Estimates, from a fitted model

The ML-estimated elastic constant C11 associated with Mo5CuB2 is 451 GPa.